Formula; Symmetry; System; Functional; Electron work function [eV]
LaHg3; Pm-3m; (100) face; ML-r²SCAN; 3.74
CuNi7Pt3; P1; (01-1) face; ML-r²SCAN; 4.93
CoIrZn6; Pmm2; (010) face; ML-r²SCAN; 4.42
MgTi4SiN4; P6_3/mmc; (10-16) face; ML-r²SCAN; 3.48